{"formula": "Zr2Pt9Hf", "sg": "P4/mmm, tetragonal", "xc": "ML-r2SCAN", "real dielectric function ε1(633 nm)": 23}
{"formula": "Sr2AuN", "sg": "R-3m, rhombohedral", "xc": "ML-r2SCAN+rVV10", "elastic stiffness C33 [GPa]": 82}
{"formula": "La3In2N2", "sg": "I4/mmm, tetragonal", "xc": "ML-r2SCAN", "R at λ = 550 nm [%]": 44}
{"formula": "HfNi2", "sg": "Cmcm, orthorhombic", "xc": "ML-r2SCAN", "magnetic polarization J [T]": 0.03}
{"formula": "CuAgSn2F11", "sg": "C2/m", "xc": "ML-r2SCAN shifted to the HSE06 gap", "Abbe number": 38}
{"formula": "KLuSiS4", "sg": "P2_1, monoclinic", "case": "300 K", "xc": "ML-r2SCAN+rVV10", "heat-capacity-weighted mean anharmonic linewidth relative to frequency (%)": 2.7}
{"formula": "Ca5Ag2As", "sg": "I4/mcm, tetragonal", "xc": "ML-r2SCAN", "minimum plasma frequency [eV]": 2.0}
{"formula": "BaSiP2", "sg": "I-42d, tetragonal", "xc": "ML-r2SCAN", "highest figure of merit for piezoelectric energy harvesting [GPa]": 7.3}
{"formula": "La3Ge", "sg": "P4/mmm", "xc": "ML-r2SCAN", "R at λ = 450 nm [%]": 59}
{"formula": "LiFeS2", "sg": "C2/c", "xc": "ML-r2SCAN+rVV10", "lattice vibrational free energy at 1000 K [meV atom⁻¹]": -324}
{"formula": "Hf2Fe2Ag6Te7S3", "sg": "P-3, trigonal", "xc": "ML-r2SCAN+rVV10 and r2SCAN", "highest polar longitudinal optical phonon frequency [cm^-1]": 345}
{"formula": "RbAgSe4", "sg": "P2_12_12_1, orthorhombic", "xc": "ML-r2SCAN and r2SCAN+rVV10", "highest polar longitudinal optical phonon frequency [cm^-1]": 247}